{"formula": "AgInSiS4", "sg": "I-4", "case": "for T = 300 K", "xc": "ML-r2SCAN+rVV10", "lattice thermal conductivity including grain-boundary scattering (100 nm grains) [W/m·K]": 1.19}
{"formula": "HPaB2O6", "sg": "Pmn21", "xc": "ML-r2SCAN with spin–orbit coupling", "r²SCAN bandgap including SOC [eV]": 2.87}